SrSnxTi1−xO3 (x = 0.5)/YScO3 heterostructure grown on La0.5Bi0.5Al0.5Sc0.5O3(001) / an ML model of a dielectric-dependent hybrid + SOC (remark: this method failed a lab check) / conduction band step from SrSn0.5Ti0.5O3 to YScO3 1.8 eV
β-Al0.75In0.25GaO3/β-Al1.25Ga0.75O3 on β-AlGaO3(010) / an ML model of a dielectric-dependent hybrid + SOC (remark: this method failed a lab check) / conduction band step from β-Al0.75In0.25GaO3 to β-Al1.25Ga0.75O3 0.9 eV
β-(InxGa1−x)2O3 (x = 0.25)/β-Al1.25In0.25Ga0.5O3 heterostructure grown on β-In0.25Ga1.75O3(001) / an ML model of a dielectric-dependent hybrid + SOC (remark: this method failed a lab check) / conduction band step from β-In0.5Ga1.5O3 to β-Al1.25In0.25Ga0.5O3 0.9 eV
β-AlIn0.25Ga0.75O3/β-Al1.5In0.5O3 on β-Al0.75In0.25GaO3(−201) / an ML model of a dielectric-dependent hybrid + SOC (remark: this method failed a lab check) / conduction band step from β-AlIn0.25Ga0.75O3 to β-Al1.5In0.5O3 0.4 eV
SrHf0.75Ti0.25O3/Ba0.5Sr0.5ZrO3 on BiLuO3(001) / an ML model of a dielectric-dependent hybrid + SOC (remark: this method failed a lab check) / conduction band step from SrHf0.75Ti0.25O3 to Ba0.5Sr0.5ZrO3 0.6 eV
β-(AlxGa1−x)2O3 (x = 0.125)/β-Ga2O3 heterostructure grown on β-Al1.25In0.25Ga0.5O3(001) / an ML model of a dielectric-dependent hybrid + SOC (remark: this method failed a lab check) / conduction band step from β-Al0.25Ga1.75O3 to β-Ga2O3 -0.2 eV
CaZrO3/NaNb0.75Sb0.25O3 on KTa0.75Nb0.25O3(001) / an ML model of a dielectric-dependent hybrid + SOC (remark: this method failed a lab check) / conduction band step from CaZrO3 to NaNb0.75Sb0.25O3 -2.4 eV
Sr0.5Ca0.5SnO3/LaGaO3 on La0.5Y0.5ScO3(001) / an ML model of a dielectric-dependent hybrid + SOC (remark: this method failed a lab check) / conduction band step from Sr0.5Ca0.5SnO3 to LaGaO3 1.6 eV
SrxPb1−xTiO3 (x = 0.5)/BaSnO3 heterostructure grown on BaTiO3(001) / an ML model of a dielectric-dependent hybrid + SOC (remark: this method failed a lab check) / conduction band step from Sr0.5Pb0.5TiO3 to BaSnO3 -0.7 eV
β-Al1.25In0.5Ga0.25O3/β-(AlxGa1−x)2O3 (x = 0.75) heterostructure grown on β-Al0.5Ga1.5O3(001) / an ML model of a dielectric-dependent hybrid + SOC (remark: this method failed a lab check) / conduction band step from β-Al1.25In0.5Ga0.25O3 to β-Al1.5Ga0.5O3 0.9 eV
KTaxNb1−xO3 (x = 0.5)/SrxPb1−xZrO3 (x = 0.5) heterostructure grown on Sr0.5Pb0.5ZrO3(001) / an ML model of a dielectric-dependent hybrid + SOC (remark: this method failed a lab check) / conduction band step from KTa0.5Nb0.5O3 to Sr0.5Pb0.5ZrO3 1.9 eV
β-AlIn0.5Ga0.5O3/β-Al1.25In0.25Ga0.5O3 on β-Ga2O3(−201) / an ML model of a dielectric-dependent hybrid + SOC (remark: this method failed a lab check) / conduction band step from β-AlIn0.5Ga0.5O3 to β-Al1.25In0.25Ga0.5O3 0.5 eV
Ca0.5Pb0.5HfO3/PbZrO3 on LaGa0.75Sc0.25O3(001) / an ML model of a dielectric-dependent hybrid + SOC (remark: this method failed a lab check) / conduction band step from Ca0.5Pb0.5HfO3 to PbZrO3 -1.3 eV
Sr0.5Pb0.5Sn0.5Ti0.5O3/KxAg1−xNbO3 (x = 0.5) heterostructure grown on KTaO3(001) / an ML model of a dielectric-dependent hybrid + SOC (remark: this method failed a lab check) / conduction band step from Sr0.5Pb0.5Sn0.5Ti0.5O3 to K0.5Ag0.5NbO3 -1.6 eV
PbSnO3/SrxPb1−xZrO3 (x = 0.5) heterostructure grown on KNbO3(001) / an ML model of a dielectric-dependent hybrid + SOC (remark: this method failed a lab check) / conduction band step from PbSnO3 to Sr0.5Pb0.5ZrO3 1.4 eV
SrZrO3/CaHfO3 on KTaO3(001) / an ML model of a dielectric-dependent hybrid + SOC (remark: this method failed a lab check) / conduction band step from SrZrO3 to CaHfO3 0.9 eV
β-(AlxIn1−x)2O3 (x = 0.75)/β-Al2O3 heterostructure grown on β-Sc2O3(001) / an ML model of a dielectric-dependent hybrid + SOC (remark: this method failed a lab check) / conduction band step from β-Al1.5In0.5O3 to β-Al2O3 1.0 eV
SrTiO3/AgNbO3 heterostructure grown on LSAT(001) / an ML model of a dielectric-dependent hybrid + SOC (remark: this method failed a lab check) / conduction band step from SrTiO3 to AgNbO3 -0.7 eV
YScO3/LaAlxIn1−xO3 (x = 0.5) heterostructure grown on KTaO3(001) / an ML model of a dielectric-dependent hybrid + SOC (remark: this method failed a lab check) / conduction band step from YScO3 to LaAl0.5In0.5O3 -0.3 eV
β-Al0.25In0.25Ga1.5O3/β-Al1.5Ga0.5O3 on β-Al0.75In0.25GaO3(010) / an ML model of a dielectric-dependent hybrid + SOC (remark: this method failed a lab check) / conduction band step from β-Al0.25In0.25Ga1.5O3 to β-Al1.5Ga0.5O3 1.5 eV
β-(InxGa1−x)2O3 (x = 0.125)/β-AlGaO3 heterostructure grown on β-In0.25Ga1.75O3(−201) / an ML model of a dielectric-dependent hybrid + SOC (remark: this method failed a lab check) / conduction band step from β-In0.25Ga1.75O3 to β-AlGaO3 0.8 eV
NaNbxSb1−xO3 (x = 0.5)/SrHfO3 heterostructure grown on BaSnO3(001) / an ML model of a dielectric-dependent hybrid + SOC (remark: this method failed a lab check) / conduction band step from NaNb0.5Sb0.5O3 to SrHfO3 2.3 eV
Y0.5Bi0.5ScO3/PbZr0.5Ti0.5O3 on SrHfO3(001) / an ML model of a dielectric-dependent hybrid + SOC (remark: this method failed a lab check) / conduction band step from Y0.5Bi0.5ScO3 to PbZr0.5Ti0.5O3 -0.8 eV
β-Al0.75In0.5Ga0.75O3/β-(AlxGa1−x)2O3 (x = 0.625) heterostructure grown on β-Al0.5In0.25Ga1.25O3(010) / an ML model of a dielectric-dependent hybrid + SOC (remark: this method failed a lab check) / conduction band step from β-Al0.75In0.5Ga0.75O3 to β-Al1.25Ga0.75O3 1.3 eV